Estimates from a network trained on simulations (not calculations).

ML-r²SCAN+rVV10 run on bilayer LuAgP2Se6 (remark: this method failed a lab check) finished: W_sep = 0.256 J/m^2
ML-r²SCAN with HSE06's shift run on glassy Ge31As27Se42 (at.%) (remark: a learned potential made the glass; this method failed a lab check) finished: estimated optical band gap (Tauc) = 1.07 eV
ML-PBEsol run on YAs2 (P2_1/c), (101)-oriented surface finished: ionization potential (IP) = 4.27 eV
ML-r²SCAN+rVV10 run on bilayer LaBr3 (remark: this method failed a lab check) finished: W_sep = 0.286 J/m^2
ML-HSE06 on a learned potential's paths run on RbY2CuS4 (Cmcm), S_i diffusion, path: the easiest finished: E_mig = 0.56 eV
ML-r²SCAN+U run on Ca2LaMoO6 (P2_1/c) finished: shear modulus = 56 GPa
ML-r²SCAN+rVV10 run on Pb3SeS2 (P-42_1m), paired Pb-on-Se and Se-on-Pb antisites, charge: 0 finished: energy cost of swapping two nearby atoms = 3.13 eV
ML-r2SCAN run on PtSi3P4 (I-42m) finished: electron effective mass = 0.35 m₀
an ML model of the study of a defect (r²SCAN, against HSE06's band edges) run on Ca8CrGe7O24 (P-1), point defect Cl_i (remark: further charges may be stable) finished: defect formation energy at mid-gap under the most favorable growth conditions = 6.25 eV
ML-r²SCAN and HSE06 run on Sm3Er3Sc13B3O33 (P-1) finished: static k value = 19.4
ML-r2SCAN run on ordered Ba0.5Ca0.5Pd2 (F-43m) finished: plasma frequency = 2.58 eV
ML-r²SCAN+rVV10 with HSE06 band edges run on hexagonal VB2(10-12)/tetragonal ZnGa2S4(100) (remark: this method failed a lab check) finished: φ_Bn = 1.66 eV
ML-r2SCAN run on SrRe2As2 (I4/mmm) (remark: without LO-TO splitting) finished: highest-frequency Γ mode without LO–TO splitting = 261 cm^-1
ML-r²SCAN+rVV10 run on glassy Ta2O5–Ga2O3–SiO2 (74 mol% Ta2O5, 18.3 mol% Ga2O3, 7.7 mol% SiO2) (remark: a learned potential made the glass) finished: density = 6.89 g/cm^3
ML-HSE06 run on La7YNb24O72 (P1), point defect Mg_Y (remark: further charges may be stable) finished: (0/−1) thermodynamic transition level above the valence band edge = 0.78 eV
an ML model of a dielectric-dependent hybrid + SOC run on β-Ga2O3/β-(Al0.125Ga0.875)2O3 interface, coherently strained to (001)-oriented β-Al1.25In0.25Ga0.5O3 (remark: this method failed a lab check) finished: electron barrier from β-Ga2O3 into β-Al0.25Ga1.75O3 = 0.20 eV
ML-r2SCAN run on Li4ScOsO6 (C2), (001) surface finished: ionization potential (IP) = 3.34 eV
ML-r²SCAN+U run on Ni(PrO)2(ZnO4)2 (P2_1/c), (10-1)-oriented surface, from the bulk band edges (remark: 4f levels left out) finished: ionization potential (IP) = 5.70 eV
ML-GW (G0W0@HSE06) run on La4SbSe2NO5 (I4mm) finished: estimated bandgap = 2.38 eV
ML-r2SCAN run on SrCaNi2Sn2P2 (P4/nmm) finished: plasma frequency = 4.65 eV
ML-r2SCAN run on Ba2Au3Ga4Ge (P-4m2) finished: E_f = -0.58 eV per atom
ML-r²SCAN and r²SCAN+rVV10 run on ordered Zn0.75Cd0.25S (Imm2) finished: high-frequency relative permittivity = 5.43
ML-r²SCAN0 run on ZnB4O7 (zinc tetraborate) (Pmn2_1) finished: high-frequency relative permittivity = 2.93
ML-r2SCAN run on glassy Ge21Sb13Te11Se55 (at.%) (remark: a learned potential made the glass) finished: dielectric constant κ (static) = 13.7